trigonal Sb$_3$Sc$_3$Mo$_2$Se$_{13}$ in P312 by ML-HSE06+D3 → predicted VBM–CBM gap 1.0 eV
hexagonal Ca$_3$BiP in P6$_3$, (10$\bar{1}$0) facet by ML-r²SCAN+rVV10 → ionisation energy 3.6 eV
orthorhombic Zn$_2$GeCu in Pmc2$_1$ by ML-r²SCAN → unscreened plasma frequency 6.7 eV
SrTeO3 in P41212, (101) surface, from the bulk band edges by ML-r²SCAN → ionisation energy 5.7 eV